Estimates, from a fitted model

ML-estimated transverse sound velocity [km/s]
Sr2H4Pd is 2.5
F3As is 1.5
TlSmSi2O6 is 2.6
P63/mmc Ti3Al0.41Ga0.59 is 3.4
Cs2GeBr4 is 1.3
NaSrBSe3 is 1.9
CdHgSi2As4 is 2.4
Sb0.09TeP0.91 is 1.7
Mg2Si0.49Sn0.435Ge0.065Bi0.01 is 3.7
Imm2 Cu2Ga0.2Ge0.8Se3 is 2.1
Ni2.99Y0.01Sb2 is 2.5
F-43m IrZrB is 2.7
SnBeSb2 is 2.4
Fe3BaTe3 is 1.7
Al2NiBa2O6 is 3.0
Mg2Si0.79Sn0.2P0.006Ge0.004 is 4.3